Machine-learning estimates.

Task: estimate the ML-r2SCAN result for a-Ge8Si63B29 (at.%) (remark: a learned potential made the glass).
Answer: energy of formation from the elements 0.25 eV per atom